# Machine-learning estimates for possibly hypothetical materials (not simulated directly)

At the ML-r²SCAN+U level, monoclinic Ca$_{3}$V$_{3}$GeRh$_{2}$O$_{15}$ in C2/c shows a hole effective mass m$_{h}$* of 6 mₑ.

According to ML-r2SCAN, orthorhombic AlSrFrF$_{6}$ in Imma has a hole effective mass m$_{h}$* of 10 mₑ.

At the ML-r²SCAN+U level, monoclinic ZnHfCrO$_{6}$ in C2/c shows a hole effective mass m$_{h}$* of 2.6 mₑ.

At the ML-r2SCAN level, Rb6Th3Zn6Te8Se3S4 in C2/c shows a hole effective mass m$_{h}$* of 1.1 mₑ.

At the ML-HSE06 with spin-orbit coupling where it matters, averaged at 300 K, over all directions level, orthorhombic Sr$_{12}$B$_{3}$As$_{3}$P$_{2}$O$_{17}$ in C222$_{1}$ (carriers: holes) shows an avg. m$_{h}$* at the HSE06 level of 1.2 mₑ.

At the ML-r²SCAN+rVV10 level, monoclinic Zn$_{21}$H$_{32}$C$_{13}$N$_{4}$O$_{6}$ in P2$_{1}$ shows a hole effective mass m$_{h}$* of 3 mₑ.

At the ML-r2SCAN level, monoclinic ZnLiBTe$_{3}$ in Cc shows a hole effective mass m$_{h}$* of 0.6 mₑ.

At the ML-r2SCAN level, Ga3Al2N5 in P-6m2 shows a hole effective mass m$_{h}$* of 1.6 mₑ.

At the ML-r²SCAN+rVV10 level, triclinic ZnCO$_{3}$·5H$_{2}$O in P1 shows a hole effective mass m$_{h}$* of 12 mₑ.

At the ML-r²SCAN+rVV10 level, orthorhombic ScRb$_{3}$As$_{2}$ in Ibam shows a hole effective mass m$_{h}$* of 0.9 mₑ.

At the ML-r²SCAN+U level, orthorhombic Mn$_{3}$SrO$_{4}$ in Pnma shows a hole effective mass m$_{h}$* of 5 mₑ.

According to ML-r²SCAN+rVV10, Pt2AuF11 in Ibam has a hole effective mass m$_{h}$* of 10 mₑ.

According to ML-r2SCAN, triclinic CuCaBr$_{6}$ in P$\bar{1}$ has a hole effective mass m$_{h}$* of 3.1 mₑ.

At the ML-r2SCAN level, orthorhombic VBi$_{2}$CsO$_{6}$ in Pca2$_{1}$ shows a hole effective mass m$_{h}$* of 4 mₑ.

According to ML-r²SCAN+rVV10, Cs2BaSnSe4 in I-42m has a hole effective mass m$_{h}$* of 1.6 mₑ.

According to ML-r²SCAN+rVV10, CsRbTiSe3 in C2/m has a hole effective mass m$_{h}$* of 2.4 mₑ.